Estimates for ideal, clean interfaces

1. orthorhombic Nb₃B₄(001)/cubic LuMg(111) interface: ML-predicted r²SCAN+rVV10 ideal work of separation 3.2 J m-2
2. rhombohedral PtCoO₂(011̄2)/orthorhombic BaPbO₃(121) interface: ML-predicted r²SCAN+rVV10 (remark: this method failed a lab check: work of separation) ideal work of separation 1.9 J m-2
3. Cu(111) on a TiC(001) substrate: ML-predicted r²SCAN+rVV10 (remark: this method has passed no lab check, and failed one on pairs that react) ideal work of separation 2.4 J m-2
4. cubic AgCl(100)/tetragonal MgGeP₂(001) interface: ML-predicted r²SCAN+rVV10 ideal work of separation 1 J m-2
5. trigonal CaCd₂As₂(0001)/rhombohedral KErS₂(101̄4) interface: ML-predicted r²SCAN+rVV10 ideal work of separation 0.7 J m-2
6. monoclinic ZnWO₄(110)/monoclinic SrNb₂O₆(101) interface: ML-predicted r²SCAN+rVV10 ideal work of separation 1.4 J m-2
7. hexagonal Ti₃Al(101̄0)/cubic Co₃O₄(100) interface: ML-predicted r²SCAN+rVV10 (remark: this method failed a lab check: work of separation) ideal work of separation 6.3 J m-2
8. orthorhombic Co₂Si(101)/trigonal Ni₂In₃(0001) interface: ML-predicted r²SCAN+rVV10 ideal work of separation 2.7 J m-2